Machine-learning estimates, not calculations

P63/mmc Mg(10-10) on Pnma Sr2Ge(100) was studied in ML-estimated r²SCAN+rVV10 (remark: this method failed a lab check: work of separation), where its interfacial work of separation equals 0.9 J/m2.
Pm-3m PdCu3(100) on Pm-3m HoTl(110) was studied in ML-estimated r²SCAN+rVV10, where its interfacial work of separation equals 2.99 J/m2.
In₂Si₂O₇(010) with a RbSmO₂(101̄1) overlayer was studied in ML-estimated r²SCAN+rVV10, where its interfacial work of separation equals 1.36 J/m2.
Ca₂Ge(001) with a MnSe(100) overlayer was studied in ML-estimated r²SCAN+rVV10, where its interfacial work of separation equals 1.1 J/m2.